These calculated values have been blurred a little, so none is exact.

Going by approximate HSE, the peak energy of the highest guest-atom jump for Na migration by the vacancy mechanism in ZnS (F-43m, zinc-blende, on Zn's site, paired with a vacancy of Zn, charge -3) (remark: The guest and the vacancy have formal charges of one sign, so they may repel, and be kept together only by the definition; In r2SCAN a form with the empty site further from the guest, or the host further rearranged, lies up to 0.3 eV below the lowest compact form; The r2SCAN search in 216 sites also met a path whose top is at only about 0.9 eV) should be about 0.2 eV.
Note on B on Si's site next to Ti on Hf's site in HfSiO4 (I41/amd): (-/2-) level relative to the valence band maximum with approximate r²SCAN is about 3.38 eV.
The valence-band edge of the bottom layer above that of the top layer that approximate r2SCAN+rVV10 with HSE06 band edges assigns to phosphorene/CdI2 bilayer (remark: this method failed a lab check: barrier for holes) is about -1.45 eV.
Result for the F(O)-N(O) associate in monoclinic hafnium oxide (P2_1/c), approximate HSE level, (5+/3+) level's depth below the conduction band minimum: about 4.90 eV.
With exchange and correlation described by approximate HSE, the (2+/+) level's depth below the conduction band minimum for the Ti(Hf)-V(Hf) associate in hafnon (hafnium silicate) (remark: the host may rearrange around Ti_Hf–v_Hf(+2); the host may rearrange around Ti_Hf–v_Hf(+1)) is 6.31 eV.
Modelling Al on Hf's site next to W on Hf's site in HfZrO4 (Pc, an ordered alloy) with approximate PBE0, one finds that the (2+/+) level relative to the valence band maximum is 0.7 eV.
The value we adopt for the approximate r²SCAN migration energy (Em) for three-dimensional transport of interstitial N diffusion in SiC (silicon carbide) (F-43m, 3C, q = 0, unpaired electrons: 1) is 2.53 eV.
Approximate PBE0 (2+/+) level relative to the valence band maximum for the Cl(O)-La(Al) associate in alpha-alumina (R-3c): 0.76 eV.
System: Te_N at the AlN/GaN(0001) interface (impurity sheet density 2.85×10¹⁴ cm⁻²); functional: approximate r²SCAN; partition energy in AlN relative to GaN: 1.47 eV.
The complex binding energy for neutral defects (positive = bound) for the Ga(Sn)-Sb(Sn) associate in rutile tin dioxide, according to approximate HSE, is 2.9 eV.
The (0/-) level relative to the valence band maximum obtained with approximate r²SCAN for a Be(B) center in h-boron nitride is about 0.74 eV.
Evaluating the E(solute at interface) − E(solute in bulk In0.5Ga0.5As) for Mg in place of Ga or In at the interface of In0.5Ga0.5As on InP(001) (0.72×10¹⁴ per cm²) with approximate r²SCAN gives 0.1 eV.
For the vacancy–solute binding energy (positive values indicate attraction) for the Cu–vacancy pair moving on the Ag sublattice in Ag (silver), the approximate r²SCAN value is about 0.1 eV.
